compound & functional & remark & effective work function [eV] \\
\hline
crystalline Ir$_{3}$WN$_{4}$/a-ZrO$_{2}$ & ML-DFT-r2SCAN & a learned potential made the glass; this method failed a lab check & 4.54 \\
Nb3Lu on amorphous SiO2 & ML-DFT-r2SCAN & a learned potential made the glass; this method failed a lab check & 3.46 \\
Ru$_{3}$Ti/a-HfO$_{2}$ & ML-DFT-r2SCAN & a learned potential made the glass; this method failed a lab check & 4.16 \\
GaMn/a-ZrO$_{2}$, interfacial oxygen 4.5 nm⁻² & ML-DFT-r2SCAN & a learned potential made the glass; this method failed a lab check & 4.47 \\
crystalline TiW on amorphous HfSiO4 & ML-DFT-r2SCAN & a learned potential made the glass; this method failed a lab check & 4.15 \\
Si$_{3}$Ir/a-ZrO$_{2}$ & ML-DFT-r2SCAN & a learned potential made the glass; this method failed a lab check & 3.82 \\
BePd on amorphous HfO2 & ML-DFT-r2SCAN & a learned potential made the glass; this method failed a lab check & 3.93 \\
Ca3Ru on amorphous ZrO2 & ML-DFT-r2SCAN & a learned potential made the glass; this method failed a lab check & 3.55 \\
crystalline Al$_{3}$Ru/a-ZrO$_{2}$, interfacial oxygen 4.5 nm⁻² & ML-DFT-r2SCAN & a learned potential made the glass; this method failed a lab check & 3.63 \\
crystalline HfVN2 on amorphous SiO2 & ML-DFT-r2SCAN & a learned potential made the glass; this method failed a lab check & 3.28 \\
crystalline Nb$_{3}$ZrN$_{4}$/a-ZrO$_{2}$ & ML-DFT-r2SCAN & a learned potential made the glass; this method failed a lab check & 3.58 \\
crystalline HfAlN$_{2}$/a-Al$_{2}$O$_{3}$ & ML-DFT-r2SCAN & a learned potential made the glass; this method failed a lab check & 3.43 \\
largely disordered Pb$_{3}$Ti/a-ZrO$_{2}$, interfacial oxygen 2 nm⁻² & ML-DFT-r2SCAN & a learned potential made the glass; this method failed a lab check & 3.88 \\
crystalline NbMoN$_{2}$/a-Al$_{2}$O$_{3}$ & ML-DFT-r2SCAN & a learned potential made the glass; this method failed a lab check & 3.56 \\
Mo$_{3}$Tl/a-ZrO$_{2}$, interfacial oxygen 2 nm⁻² & ML-DFT-r2SCAN & a learned potential made the glass; this method failed a lab check & 4.24 \\
crystalline Ti$_{3}$Zr/a-Al$_{2}$O$_{3}$ & ML-DFT-r2SCAN & a learned potential made the glass; this method failed a lab check & 3.59 \\